compound, symmetry, functional, imaginary part of the interband dielectric function at 5 eV
Y₂AlPd₄Si₃, Cmm2, ML-r2SCAN, 7.50
Ti₈MnAl₉Ni₃Ru₃, R3̄m, ML-r2SCAN, 9.3